Source of all values: a machine-learned model estimating the named method's output, not calculations or measurements. Some random noise has been added.

Evaluating the segregation energy (minimum dopant energy over interface sites minus its energy within the semiconductor) for the Ti/Ge (001) heterointerface hosting substitutional selenium (remark: an idealized interface) with ML-estimated DFT (r2SCAN) gives -3.2 eV.
The ML-estimated DFT (r2SCAN) number for the segregation energy per atom (most stable interface position minus a position inside the semiconductor) of the ruthenium interstitial sitting between the NbIr (relaxed from COD 2310164) film and the SiGe (001) surface (remark: an idealized interface) is about -2.3 eV.
Note that the ML-estimated DFT (r2SCAN) bulk-to-interface segregation energy for the carbon-on-Si substitution located at the Si (001)/ScGe boundary (remark: an idealized interface) is about -1.0 eV.
The ML-estimated DFT (r2SCAN) bulk-to-interface transfer energy (dopant energy at the best interface site minus that in the semiconductor) for the Ca/SiGe (110) heterointerface hosting tellurium occupying one Si site (remark: an idealized interface) is -2.36 eV.
Question: For one gallium atom in place of a host Si atom at the interface that Si (001) forms with a-Y₀.₆B₀.₄O₁.₅ (remark: an idealized interface; a learned potential made the glass), what is the segregation energy in ML-estimated DFT (r2SCAN)? Answer: 0.2 eV.
Applied to an extra ruthenium atom between lattice sites at the interface of SiGe (001) with an overlayer of Gd₃Si₅ (remark: an idealized interface), ML-estimated DFT (r2SCAN) gives the segregation energy (final minus initial energy as the dopant leaves the semiconductor interior for the best interface site) as -2.13 eV.
